Estimated by a model fitted to DFT

| Crystal | Functional | Interface separation energy [J m⁻²] |
|---|---|---|
| Pnma LaCrO3(001) on F-43m GaAs(110) | ML-predicted r²SCAN+rVV10 | 1.59 |